Rough figures, taken from calculations and perturbed at random

Compound & Symmetry & System & Method & Transition level above valence band (0/-1) [eV] \\
\hline
diamond cubic elemental silicon & Fd$\bar{3}$m, No. 227 & Ga$_{\mathrm{Si}}$–Vac$_{\mathrm{Si}}$ pair & approximate HSE06 hybrid DFT & 0.27 \\